These calculated values have been blurred a little, so none is exact.

The approximate r²SCAN+rVV10 with HSE06 band edges number for the conduction band offset ΔEc (positive if lower in RbErS₂) of P3121 Te(10-10) on R-3m RbErS2(10-14) (remark: 4f levels left out) is -1.52 eV.
The predicted conduction band offset ΔEc (positive if lower in AgAlS₂) for SiSe₂(110) (Ibam) deposited on AgAlS₂(101) (I4̄2d), using approximate r²SCAN+rVV10 with HSE06 band edges, is about -0.58 eV.
The approximate r²SCAN+rVV10 with HSE06 band edges functional places the conduction band offset ΔEc (positive if lower in BaSe₃) for PbTe(100) (Fm3̄m) deposited on BaSe₃(001) (P4̄2₁m) at -0.1 eV.
In this work, the conduction band offset ΔEc (positive if lower in AlGaAs₂) for BaGeF₆(112̄0) (R3̄m) deposited on AlGaAs₂(100) (P4̄m2) [zincblende (110)] at the approximate r²SCAN+rVV10 with HSE06 band edges level is about 0.85 eV.
The approximate r²SCAN+rVV10 with HSE06 band edges conduction band offset ΔEc (positive if lower in BaO₂) for SnO(001) (P4/nmm) deposited on BaO₂(001) (I4/mmm) is -0.33 eV.
Checked the approximate r²SCAN+rVV10 with HSE06 band edges conduction band offset ΔEc (positive if lower in AlInN₂) for HfS₃(001) (P2₁/m) deposited on AlInN₂(010) (Pmc2₁) [wurtzite (10-10)] and got about -0.95 eV.
Question: For MgF₂(100) (P4₂/mnm) deposited on GeSe(100) (Pnma), what is the conduction band offset ΔEc (positive if lower in GeSe) in approximate r²SCAN+rVV10 with HSE06 band edges? Answer: 1.61 eV.
For the conduction band offset ΔEc (positive if lower in As₂Te₃) of MgTe(112̄0) (P6₃mc) deposited on As₂Te₃(001) (C2/m), approximate r²SCAN+rVV10 with HSE06 band edges yields 1.65 eV.
Density functional theory with approximate r²SCAN+rVV10 with HSE06 band edges puts the conduction band offset ΔEc (positive if lower in CaSnO₃) for SiC(111)B (F4̄3m) deposited on CaSnO₃(011̄2) (R3̄) at -0.55 eV.
The approximate r²SCAN+rVV10 with HSE06 band edges result for the conduction band offset ΔEc (positive if lower in MgGeP₂) of Sr₃Ti₂O₇(001) (I4/mmm) deposited on MgGeP₂(001) (I4̄2d) is about -1.6 eV.
When BeO(101̄0) (P6₃mc) deposited on SrCaSn(001) (Pnma) is treated with approximate r²SCAN+rVV10 with HSE06 band edges, the conduction band offset ΔEc (positive if lower in SrCaSn) is about 3.35 eV.
In the approximate r²SCAN+rVV10 with HSE06 band edges description of Bi₂Te₃(0001) (R3̄m) deposited on KMgF₃(110) (Pm3̄m), the conduction band offset ΔEc (positive if lower in KMgF₃) is about -4.47 eV.
In the case of HfS₂(0001) (P3̄m1) deposited on AlSb(110) (F4̄3m), the conduction band offset ΔEc (positive if lower in AlSb) from approximate r²SCAN+rVV10 with HSE06 band edges is about -1.10 eV.
